Provenance: each value below was estimated by a machine-learned model emulating the named method, and none was calculated or measured. Some random noise has been added.

Method: surrogate HSE06; property: defect binding energy (pair and separate parts all uncharged, positive means bound); structure: N on a host lattice site and substitutional Ca on the Si site in adjacent positions in the Si lattice; value: 3.2 eV.
The table lists the surrogate r2SCAN relaxed work of separation (cost per unit area of detaching the film, with the impurity on the more favourable face) for the Ir(001)/rhenium trioxide-type ReO3(110) stack with 0.38 ML of O between the layers (remark: not checked against measurements) as 1.4 J/m².
The surrogate r2SCAN+rVV10 value of the film-substrate work of separation (including relaxation, with the impurity remaining on the surface where it is more stable) for Ag(111) bonded to HfO2(111) (baddeleyite structure) with 1.2e15 atoms/cm² of C in between (remark: this method failed a lab check: a work of adhesion's change between two substrates) is 0.5 J/m².
In surrogate r2SCAN+rVV10, the relaxed interfacial work of separation associated with the Pt(001)/Li-ended γ-LiAlO2-type LiAlO2(101) interface with N at an areal density of 2.4 nm^-2 (remark: this method failed a lab check: a work of adhesion's change between two substrates) is 0.8 J/m2.
With surrogate HSE06, the stepwise interstitial binding energy for the complex formed when interstitial Nb joins a vacancy with three Mg on neighbouring lattice sites in Ge (Fd-3m) (remark: all defects neutral) is about 2.6 eV.
Modelling rock-salt MgO containing a single Al interstitial and the N_O substitutional defect as nearest neighbours with surrogate HSE06, one finds that the pair binding strength (energy by which the neutral pair lies below its separate neutral constituents) is 5.69 eV.
Based on surrogate r2SCAN, the dopant segregation energy (best interface site relative to the semiconductor interior, negative if the interface is preferred) for Sc at an interstitial site at the buried interface of EuSi2-covered Si(001) (remark: an idealized interface) is estimated at -2.11 eV.
For a single Sn atom replacing Si sitting between the ZrSi2 film and the Si(110) surface (remark: an idealized interface), the dopant segregation energy (best interface site relative to the semiconductor interior, negative if the interface is preferred) expected from surrogate r2SCAN is -0.28 eV.
Here the interfacial work of separation for Mg(0001) bonded to YSi(010) (CrB structure) with 12.2 O atoms per square nanometre in between (remark: this method has passed no lab check, and failed one on pairs that react) is given by surrogate r2SCAN+rVV10 as 1.41 J/m².
Surrogate HSE06 defect binding energy (pair and separate parts all uncharged, positive means bound) for a pair of adjacent defects in SiGe, ordered as zinc blende (the real alloy is random) comprising vanadium at an interstitial site and Ca at a site normally held by Ge: about 2.4 eV.
In the surrogate HSE06 description of a single F interstitial adjacent to the In-on-Ge substitution in Ge (Fd-3m), the neutral-state binding energy is 0.9 eV.
Applied to the vacancy-dopant cluster Zn2V in Ge after capturing an interstitial O atom, surrogate HSE06 gives the interstitial trapping energy (energy before capture minus energy after, neutral charge states throughout) as about 2.02 eV.
